Predictions of a model fitted to DFT (not first-principles results):

Calculations on KNaSr2As2 in Amm2 with ML-r2SCAN+rVV10 and r2SCAN yield a largest longitudinal d of 4.1 pC/N.